Surrogate-model predictions for real and hypothetical materials (not first-principles results)

According to ML-r2SCAN+rVV10, Co3TiS5 (P-6m2) has an intraband plasma frequency of 1.75 eV.